Machine-learning estimates, not calculations

According to ML-r2SCAN+rVV10, L12 NbIr3(100) on rhombohedral Bi(0001) has a work of separation W_sep of 2.8 J m-2.
According to ML-r2SCAN+rVV10, monoclinic MoO2(100) on B2 YAg(110) has a work of separation W_sep of 2.7 J m-2.
At the ML-r2SCAN+rVV10 level, orthorhombic BaI2(001) on orthorhombic CsS(010) shows a work of separation W_sep of 0.5 J m-2.
According to ML-r2SCAN+rVV10, Fm-3m LuS(100) on Fm-3m Na2Te(111) (remark: this method failed a lab check: work of separation) has a work of separation W_sep of 0.3 J m-2.